Estimates for ideal, clean interfaces

When P4/mmm TaRu(101) on Pbam Ru5Si3(010) is calculated with ML-estimated r2SCAN+rVV10, the work of separation W_sep is 4.71 J/m^2.
When orthorhombic ZnSb (001) covered by tetragonal MoSi₂ (001) is calculated with ML-estimated r2SCAN+rVV10 (remark: this method failed a lab check: work of separation), the work of separation W_sep is 1.3 J/m^2.
We ran ML-estimated r2SCAN+rVV10 on hexagonal LaZn₅ (112̄1) covered by tetragonal Sn (110) and found that its work of separation W_sep is 1.73 J/m^2.
When tetragonal LuPO₄ (100) covered by cubic Mo₃Ga (111) is calculated with ML-estimated r2SCAN+rVV10 (remark: this method failed a lab check: work of separation), the work of separation W_sep is 1.29 J/m^2.
When monoclinic CuNbO₃ (110) covered by tetragonal Ti₄O₅ (001) is calculated with ML-estimated r2SCAN+rVV10 (remark: this method failed a lab check: work of separation), the work of separation W_sep is 1.77 J/m^2.
When Pt (001) on a N-terminated Ta₂N (1̄21̄1) substrate is calculated with ML-estimated r2SCAN+rVV10 (remark: this method has passed no lab check, and failed one on pairs that react), the work of separation W_sep is 4.5 J/m^2.
When tetragonal Ca₄As₂O (103) covered by C40 TaGe₂ (101̄0) is calculated with ML-estimated r2SCAN+rVV10 (remark: this method failed a lab check: work of separation), the work of separation W_sep is 1.68 J/m^2.
When tetragonal InGaSb₂ (100) [zincblende (110)] covered by cubic Bi₂Sn₂O₇ (110) is calculated with ML-estimated r2SCAN+rVV10, the work of separation W_sep is 0.71 J/m^2.
When monoclinic Nb₆C₅ (111̄) covered by fcc Pt (110) is calculated with ML-estimated r2SCAN+rVV10, the work of separation W_sep is 4.89 J/m^2.
When bcc K (111) covered by monoclinic Co₂Al₉ (101) is calculated with ML-estimated r2SCAN+rVV10, the work of separation W_sep is 0.94 J/m^2.
We ran ML-estimated r2SCAN+rVV10 on tetragonal AlGaAs₂ (100) [zincblende (110)] covered by γ′-Cu₃Al (100) (remark: this method failed a lab check: work of separation) and found that its work of separation W_sep is 1.53 J/m^2.
We ran ML-estimated r2SCAN+rVV10 on NaCl-type HoN (100) covered by hexagonal TiSe (101̄0) (remark: this method failed a lab check: work of separation) and found that its work of separation W_sep is 1.18 J/m^2.